Predictions of a model fitted to DFT for known or invented materials (not simulated directly).

crystal; space group; case; method; remark; result
1L-MoSe2 in contact with Bi(0001); -; -; ML-r2SCAN+rVV10; -; unrelaxed work of separation W_sep 0.29 J m⁻²
Ni10Pd3Pt3; No. 166; -; ML-r²SCAN; -; ħω_p 5.30 eV
Na2ZnPH; No. 11; (11-1) facet; ML-r²SCAN; -; E_vac − E_VBM 3.86 eV
amorphous SiO2–HfSb interface; -; -; ML-r²SCAN; "a learned potential made the glass; this method failed a lab check"; effective work function of the metal on the dielectric 4.27 eV
Mg6AlGeB16; P6/mmm; -; ML-r²SCAN; -; ħω_p 5.43 eV
YRh on a N-terminated diamond(001) substrate; -; -; ML-r2SCAN with HSE06 band edges; this method failed a lab check; Schottky barrier to the conduction band 3.53 eV
amorphous As41Si59; -; -; ML-r2SCAN with HSE06's shift; "a learned potential made the glass; this method failed a lab check"; predicted E_Tauc 1.34 eV
amorphous SiO2/HfO2 with an oxide layer of 75% Sc and 25% Sr; -; -; ML-r²SCAN; "a learned potential made the glass; this method failed a lab check; the HfO2 is largely crystalline"; ΔVT -0.453 V
In0.0625Ga0.9375N–AlN heterointerface on a (0001) AlN substrate; -; -; ML-HSE06 + SOC; this method failed a lab check; Ev(first layer) - Ev(second layer) 0.98 eV
Ni2CoMoO6; No. 7; -; ML-r2SCAN+U; -; enthalpy of formation -1.49 eV per atom
Rh(001) on K-ended KMgF3(001) (cubic perovskite structure); -; -; ML-r2SCAN+rVV10 with HSE06 band edges; -; Schottky barrier to the conduction band 5.71 eV
LaAlSb2S8; P222; -; ML-r2SCAN+rVV10; without LO-TO splitting; highest phonon wavenumber at q = 0 (without LO–TO splitting) 486 1/cm